Approximate values from a learned model for possibly hypothetical materials:

## La7MnZn10Pd6 (space group Fmmm), (131) surface
ML-r2SCAN results
surface energy: 1.03 J/m2

## SrAg2F4 (space group Cmmm)
ML-r2SCAN results
mean electron effective mass: 0.55 m_e